A fitted model's guesses for real and hypothetical materials.

SmRhO3 in Pnma by ML-r2SCAN+U -> electron effective mass 2.27 mₑ
barium molybdate (001) (I41/a) with a SiGe(110) (F-43m) overlayer by ML-r2SCAN+rVV10 with HSE06 band edges -> valence band offset ΔE_v (positive if lower in the substrate) 4.60 eV
Sr0.5Pb0.5TiO3/NaTaO3 on LaAlO3(001) by an ML model of a dielectric-dependent hybrid + spin-orbit coupling (remark: this method failed a lab check) -> valence band offset ΔE_v (positive if lower in the second layer) 1.73 eV
AlAs0.5625Sb0.4375–In0.6875Al0.3125As0.4375P0.5625 heterointerface, strained to AlSb (110) by ML-HSE06 + spin-orbit coupling (remark: this method failed a lab check) -> conduction band offset ΔE_c (positive if lower in the first layer) -0.64 eV
AsInO3 in Pnma, (001) surface by ML-r2SCAN+rVV10 -> IP 6.11 eV
Si0.8Sm0.2O1.9/4H-SiC interface by ML-r2SCAN with hybrid band edges (remark: a learned potential made the glass; this method failed a lab check; 4f levels left out) -> conduction band offset (insulator relative to the semiconductor) 2.39 eV
Li3Sc5Ag2Se5O5 in Pc by ML-r2SCAN -> high-frequency dielectric constant ε_∞ (r2SCAN) 6.62
Bi2Ge4Se7 in P-3, (10-10) surface by an ML model of the study of adsorption in HSE06 (starting from r2SCAN's structures) -> adsorption energy E_ads of O at the HSE06 level 1.20 eV
2L-HfI by ML-r2SCAN+rVV10 (remark: this method failed a lab check) -> work of adhesion (W_ad) 0.299 J m⁻²
KN4O4Ti6 in Cmcm by ML-r2SCAN -> shear modulus 70 GPa
Hf7N8 in P-1 by ML-r2SCAN -> direction-averaged coefficient of linear thermal expansion (CLTE) at room temperature 6.4 ppm/°C
amorphous Co60Al31Sc9 oxide by ML-r2SCAN (remark: a learned potential made the glass) -> static relative permittivity ε_r 12.5
Fd-3m NdPt2(110) on Fm-3m KH(100) by ML-r2SCAN+rVV10 (remark: this method failed a lab check) -> ideal work of separation (W_sep) 1.11 J m⁻²
ScAg4/boron arsenide (001) Schottky contact by ML-r2SCAN -> interfacial energy 0.38 J m⁻²
Ba2Bi in I4/mmm by ML-r2SCAN+rVV10 -> direction-averaged coefficient of linear thermal expansion (CLTE) at room temperature 19.2 ppm/°C
GdLa3PtRu2 in R-3m, (01-15) surface by ML-r2SCAN -> electron work function 2.79 eV
amorphous Ho0.6Ta0.4O1.9 on monolayer WSe2 by ML-r2SCAN with hybrid band edges (remark: a learned potential made the glass; this method failed a lab check; 4f levels left out) -> conduction band offset (insulator relative to the semiconductor) 1.74 eV
NiSi3P4(100) (I-42m) contacted by Cu3Sn(100) (Pmmn) by ML-r2SCAN+rVV10 with HSE06 band edges (remark: this method failed a lab check) -> electron Schottky barrier 0.54 eV
P63/mcm Hf5Si3(10-10) on Pm-3m HfRu(110) by ML-r2SCAN+rVV10 (remark: this method failed a lab check) -> ideal work of separation (W_sep) 4.39 J m⁻²
molybdenum disulfide (0001) (P63/mmc) on top of barium nickelate (10-10) (P63/mmc) by ML-r2SCAN+rVV10 (remark: this method failed a lab check) -> ideal work of separation (W_sep) 0.34 J m⁻²
Y5PtSe4 in P-3 by ML-r2SCAN -> heat of formation -1.88 eV/atom
Ag4F7Ni in P-1 by ML-HSE06 -> estimated E_g 0.19 eV
Al0.5Sc0.5O0.91N0.39/InGaP2 interface by ML-r2SCAN with hybrid band edges (remark: a learned potential made the glass; this method failed a lab check) -> conduction band offset (insulator relative to the semiconductor) 1.72 eV
silver(III) oxide (010) (Fdd2) contacted by vanadium(100) (Im-3m) by ML-r2SCAN+rVV10 with HSE06 band edges (remark: this method failed a lab check) -> electron Schottky barrier 0.32 eV
BePSbSn in Cc, germanium substitutional on antimony by an ML model of the study of a defect (r2SCAN+rVV10, against HSE06's band edges) (remark: further charges may be stable) -> defect formation energy E_f (E_F at midgap, most favorable chemical potentials) 0.47 eV
crystalline TaTiC2 on top of alumina by ML-r2SCAN (remark: a learned potential made the glass; this method failed a lab check) -> effective work function 3.95 eV
γ-MnSe, manganese vacancy, in the growth that favours it most by ML-r2SCAN with HSE06 band edges (remark: further charges may be stable) -> defect formation energy E^f for a mid-gap Fermi level 0.87 eV
Al6Ge7InLa3Li in Cmm2, (100) surface by ML-r2SCAN -> surface energy σ 0.69 J m⁻²
N2Pu2ScTi3 in R-3m by ML-PBEsol -> shear modulus 63 GPa
CGaNbV in P-3m1, (01-11) surface by ML-r2SCAN -> electron work function 4.12 eV
Rb3S2Te in P-62m, at 300 K by ML-r2SCAN+rVV10 -> isotopically pure lattice thermal conductivity 0.72 W/(m·K)
PtSb2Tb4Te in P6/mmm, antimony vacancy (V_{Sb}) diffusion, path: the easiest by ML-r2SCAN on a learned potential's paths -> migration energy ΔE_m 2.26 eV